| formula | symmetry | system | method | remark | result |
|---|---|---|---|---|---|
| Co3Sn7 | #229 | - | ML-r²SCAN | - | plasma frequency 2.62 eV |
| ordered Pm2Te1.5S1.5 | #11 | - | ML-HSE06 | 4f levels left out | estimated band gap 0.96 eV |
| Cu2WS4(001) (I-42m) on a SrZrO3(010) (Pnma) substrate | - | - | ML-r²SCAN+rVV10 | this method failed a lab check | work of separation 0.47 J/m² |
| La4CoGe2 | #12 | (20-3) face | ML-r²SCAN | - | surface energy 0.77 J/m² |
| copper | - | dilute limit of Ca doping | ML-r²SCAN | - | heat of solution from its element 1.51 eV |
| CaMn4Ni | P-6m2 | (21-30) surface | ML-r²SCAN | - | surface energy 1.36 J/m² |
| amorphous Hf0.92Zr0.08O0.8N0.8 | - | - | ML-r²SCAN | a learned potential made the glass | static dielectric constant 25.6 |
| YAgMnCl6 | #163 | - | ML-HSE06 | - | estimated band gap 4.65 eV |
| FrNiP3O9 | #155 | (10-11) face | ML-r²SCAN+U | - | ionization potential 6.32 eV |
| YCu2 on Si(111) | - | - | ML-r²SCAN | - | interface energy -0.33 J/m² |
| Ca12Pd5Ga2 | #12 | - | ML-r²SCAN | - | plasma frequency 2.16 eV |
| YCu5Si3 | #62 | - | ML-r²SCAN | - | estimated band gap 0.00 eV |